A fitted model's guesses for possibly hypothetical materials (not first-principles results)

amorphous As79Y16Ta5 oxide was studied in ML-HSE06 (remark: a learned potential made the glass), where its estimated band gap (tail states included) equals 4.54 eV.
Si₀.₈₆Al₀.₁₄O₁.₁₇N₀.₅ glass was studied in ML-r²SCAN (remark: a learned potential made the glass), where its estimated band gap (tail states included) equals 3.90 eV.
Within ML-r²SCAN+D3, Se₅₃Ge₃₈As₉ glass (remark: a learned potential made the glass) is found to have an estimated bandgap without tail states of 1.52 eV.
Within ML-HSE06, amorphous As89Ti6Mg5 oxynitride with 39% N (remark: a learned potential made the glass) is found to have an estimated band gap (tail states included) of 2.95 eV.
Within ML-HSE06, Si₀.₈₄Al₀.₁₆O₁.₆₅N₀.₁₈ glass (remark: a learned potential made the glass) is found to have an estimated band gap (tail states included) of 5.34 eV.
Within ML-r²SCAN, Y₂O₃-SiO₂-SrO glass (34.2 mol% Y₂O₃ and 28.2 mol% SrO, balance SiO₂) (remark: a learned potential made the glass) is found to have an estimated band gap (tail states included) of 4.23 eV.
Within ML-HSE06, amorphous As44Sb7Se38S11 (remark: a learned potential made the glass) is found to have an estimated bandgap without tail states of 2.08 eV.
Y₂O₃-Ta₂O₅ glass (46 mol% Ta₂O₅, balance Y₂O₃) was studied in ML-r²SCAN (remark: a learned potential made the glass), where its estimated band gap (tail states included) equals 3.96 eV.
Se₄₇S₄₁Ge₁₂ glass was studied in ML-HSE06 (remark: a learned potential made the glass), where its estimated bandgap without tail states equals 2.65 eV.
AlO₀.₉₃N₀.₃₈ glass was studied in ML-r²SCAN (remark: a learned potential made the glass), where its estimated band gap (tail states included) equals 3.02 eV.
Al₀.₄₃Si₀.₃₁Ta₀.₂₆O₁.₃N₀.₄₁ glass was studied in ML-r²SCAN (remark: a learned potential made the glass), where its estimated band gap (tail states included) equals 2.82 eV.
Within ML-r²SCAN, Ge₀.₅₈Ta₀.₃₁Sc₀.₁₁O₁.₁₆N₀.₆₃ glass (remark: a learned potential made the glass) is found to have an estimated band gap (tail states included) of 2.66 eV.
Within ML-HSE06, amorphous Se31Te69 (remark: a learned potential made the glass) is found to have an estimated bandgap without tail states of 1.22 eV.
Within ML-r²SCAN+D3, Se₅₈S₂₆Sb₁₀Al₆ glass (remark: a learned potential made the glass) is found to have an estimated bandgap without tail states of 1.37 eV.
Sr₀.₄₅Si₀.₃₆Y₀.₁₉O₀.₉₇N₀.₃₂ glass was studied in ML-HSE06 (remark: a learned potential made the glass), where its estimated band gap (tail states included) equals 3.62 eV.
Within ML-HSE06, Si₀.₇₁Sc₀.₂₅Ti₀.₀₄O₁.₃₉N₀.₃₃ glass (remark: a learned potential made the glass) is found to have an estimated band gap (tail states included) of 4.10 eV.
La₀.₇₄Si₀.₂Y₀.₀₆O₁.₂₄N₀.₂₄ glass was studied in ML-HSE06 (remark: a learned potential made the glass), where its estimated band gap (tail states included) equals 3.94 eV.
SrO-SiO₂-La₂O₃ glass (31.4 mol% SiO₂ and 4.7 mol% La₂O₃, balance SrO) was studied in ML-r²SCAN (remark: a learned potential made the glass), where its estimated band gap (tail states included) equals 3.81 eV.
Within ML-HSE06, SiO₂-Al₂O₃-TiO₂ glass (25.8 mol% Al₂O₃ and 3.8 mol% TiO₂, balance SiO₂) (remark: a learned potential made the glass) is found to have an estimated band gap (tail states included) of 4.88 eV.
Se₇₅Ge₂₀Si₅ glass was studied in ML-r²SCAN+D3 (remark: a learned potential made the glass), where its estimated bandgap without tail states equals 1.81 eV.
Se₉₂Si₈ glass was studied in ML-HSE06 (remark: a learned potential made the glass), where its estimated bandgap without tail states equals 2.33 eV.
S₂₇Se₂₃Ge₂₂Ga₁₈Si₁₀ glass was studied in ML-r²SCAN+D3 (remark: a learned potential made the glass), where its estimated bandgap without tail states equals 1.73 eV.
Se₆₈Sb₁₇Ge₁₅ glass was studied in ML-r²SCAN+D3 (remark: a learned potential made the glass), where its estimated bandgap without tail states equals 1.60 eV.
MgO/Al₂O₃-doped SiO₂ glass (11.5 mol% MgO and 4.7 mol% Al₂O₃) was studied in ML-HSE06 (remark: a learned potential made the glass), where its estimated band gap (tail states included) equals 5.85 eV.
Within ML-r²SCAN, Si₀.₉₁Ta₀.₀₉O₁.₅₄N₀.₃₄ glass (remark: a learned potential made the glass) is found to have an estimated band gap (tail states included) of 2.82 eV.
Within ML-HSE06, amorphous Si81Sr19 oxynitride with 35% N (remark: a learned potential made the glass) is found to have an estimated band gap (tail states included) of 4.32 eV.
Al₂O₃-SiO₂-Ta₂O₅ glass (37.4 mol% SiO₂ and 4.1 mol% Ta₂O₅, balance Al₂O₃) was studied in ML-r²SCAN (remark: a learned potential made the glass), where its estimated band gap (tail states included) equals 4.22 eV.
amorphous Ge11Si8Se60S21 was studied in ML-HSE06 (remark: a learned potential made the glass), where its estimated bandgap without tail states equals 2.58 eV.
Within ML-r²SCAN, amorphous Ga63Ta23Si14 oxide (remark: a learned potential made the glass) is found to have an estimated band gap (tail states included) of 3.73 eV.
SrO-TiO₂-SiO₂-Y₂O₃ glass (24.7 mol% TiO₂, 19.6 mol% SiO₂ and 3.1 mol% Y₂O₃, balance SrO) was studied in ML-HSE06 (remark: a learned potential made the glass), where its estimated band gap (tail states included) equals 4.77 eV.
Within ML-HSE06, Te₃₈Ge₃₆S₂₀Sb₆ glass (remark: a learned potential made the glass) is found to have an estimated bandgap without tail states of 1.49 eV.
a-Si-Ti-O-N (cation ratio Si:Ti = 95:5, N/(N+O) = 0.05) was studied in ML-r²SCAN (remark: a learned potential made the glass), where its estimated band gap (tail states included) equals 3.17 eV.